Machine-learning estimates, not calculations

With surrogate HSE06 hybrid DFT, we obtain for the tantalum-iodine pair (Ta<sub>Hf</sub>–I<sub>O</sub>) in monoclinic HfO<sub>2</sub> (P2<sub>1</sub>/c) an association energy (energy cost of separating the pair) for (I<sub>O</sub>–Ta<sub>Hf</sub>) (q = +2) formed from I<sub>O</sub> (q = +1) + Ta<sub>Hf</sub> (q = +1) of -0.03 eV.